README: all listed values are machine-learned estimates of what the stated method would give and should not be cited as calculations or measurements. Some random noise has been added.

Here the interface segregation energy (referenced to the dopant inside the semiconductor, negative if the best interface site attracts it) for Ru at an interstitial site at the junction of yttrium monosilicide and germanium(110) (remark: an idealized interface) is given by ML-r2SCAN meta-GGA as -2.7 eV.
For HfGe (FeB type) on silicon(111) with Be at a site normally held by Si at the interface (remark: an idealized interface), the energy of segregation (dopant at the optimal interface site minus dopant in the semiconductor) at the ML-r2SCAN meta-GGA level of theory is -2.6 eV.
The ML-r2SCAN meta-GGA functional places the bulk-to-interface transfer energy (dopant energy at the best interface site minus that in the semiconductor) for one Sn atom in place of a host Ge atom where Ir2Si meets germanium(001) (remark: an idealized interface) at about -0.6 eV.
The value we adopt for the ML-r2SCAN meta-GGA dopant segregation energy (positive if the dopant prefers the semiconductor interior to every interface site) of an interstitial Fe atom located at the silicon(110)/IrGa boundary (remark: an idealized interface) is -2.4 eV.
The interfacial segregation energy for Si on a host lattice site at the interface that germanium(110) forms with Ni3Ge (remark: an idealized interface), according to ML-r2SCAN meta-GGA, is -0.51 eV.
If you need the segregation energy per dopant atom for Fe at an interstitial site at the molybdenum disilicide (MoSi2 type)/germanium(001) interface (remark: an idealized interface), ML-r2SCAN meta-GGA gives -3.00 eV.
System: one As atom in place of a host Si atom at the interface between zirconium carbide and silicon(110) (remark: an idealized interface); functional: ML-r2SCAN meta-GGA; minimum segregation energy (interface minus semiconductor interior, at the most favourable site): -1.2 eV.
Q: What is the ML-r2SCAN meta-GGA dopant segregation energy (best interface site relative to the semiconductor interior, negative if the interface is preferred) for interstitial Pt at the interface of SiGe(110) with an overlayer of ScNi5 (remark: an idealized interface)? A: -1.8 eV.
